Surrogate-model predictions

| formula | symmetry | system | method | result |
|---|---|---|---|---|
| AlN | - | H-O pair (Hᵢ–Oᵢ) | estimated HSE | pair binding energy (isolated defects minus complex) for (Hᵢ-Oᵢ) (q = -3) from Hᵢ (q = -1) + Oᵢ (q = -2) -0.67 eV |
| wurtzite BeO | P63mc | B on Be's site next to Y on Be's site | ML-estimated HSE | pair binding energy (isolated defects minus complex) for (B_Be-Y_Be) (q = 0) from B_Be (q = -1) + Y_Be (q = +1) 1.81 eV |
| Si | - | Be-Pt pair (BeSi–PtSi) | ML-predicted HSE | pair binding energy (isolated defects minus complex) for E_F at midgap 1.22 eV |
| MgO | Fm-3m | B on Mg's site next to Sn on Mg's site | surrogate HSE | pair binding energy (isolated defects minus complex) for (B_Mg-Sn_Mg) (q = -2) from B_Mg (q = -1) + Sn_Mg (q = -1) 1.98 eV |
| AsGa | - | Zr-Ni pair (Zr_Ga–Niᵢ) | ML-predicted HSE | pair binding energy (isolated defects minus complex) for (Zr_Ga-Niᵢ) (q = +1) from Zr_Ga (q = +1) + Niᵢ (q = 0) 0.14 eV |
| cubic Y2O3 | Ia-3 | N on O's site next to interstitial Li | estimated HSE | pair binding energy (isolated defects minus complex) for (N_O-Liᵢ) (q = 0) from N_O (q = -1) + Liᵢ (q = +1) 0.58 eV |
| c-BN | - | Ni-Y pair (NiB–YB) | ML-HSE | pair binding energy (isolated defects minus complex) for (Ni_B-Y_B) (q = -2) from Ni_B (q = -2) + Y_B (q = 0) 0.46 eV |
| β-Ga₂O₃ | C2/m, No. 12 | La-Si pair (LaGa–SiO) | estimated HSE | pair binding energy (isolated defects minus complex) for (La_Ga-Si_O) (q = +1) from La_Ga (q = 0) + Si_O (q = +1) 0.62 eV |
| monoclinic HfO₂ | - | Cu-vacancy pair (CuHf–VHf) | surrogate HSE | pair binding energy (isolated defects minus complex) for (Cu_Hf-V_Hf) (q = -3) from Cu_Hf (q = -2) + V_Hf (q = -1) 1.01 eV |
| rutile GeO₂ | - | I-Sb pair (IO–SbGe) | ML-predicted HSE | pair binding energy (isolated defects minus complex) for (I_O-Sb_Ge) (q = +1) from I_O (q = +1) + Sb_Ge (q = +1) + e⁻ -0.6 eV |
| GaN | - | Te incorporated on the N sublattice paired with interstitial vanadium | ML-estimated HSE | pair binding energy (isolated defects minus complex) for neutral defects 0.47 eV |
| β-N₄Si₃ | - | Mn-vacancy pair (MnSi–VN) | ML-HSE | pair binding energy (isolated defects minus complex) for (Mn_Si-V_N) (q = -2) from Mn_Si (q = -1) + V_N (q = -1) 2.33 eV |